{"compound": "Fm3̄m NaBr(100)/P4̄m2 AlGaAs₂(100) [zincblende (110)]", "method": "ML-r2SCAN+rVV10 with HSE06 band edges", "valence band offset of NaBr with respect to AlGaAs₂ [eV]": -2.8}